# Surrogate-model predictions for real and hypothetical materials (not first-principles results)

ML-HSE06 + SOC run on Al0.5625Ga0.4375As0.3125Sb0.6875/GaSb heterojunction, coherently strained to (001)-oriented GaAs (remark: this method failed a lab check) finished: ΔEv (first layer relative to the second layer) = -0.52 eV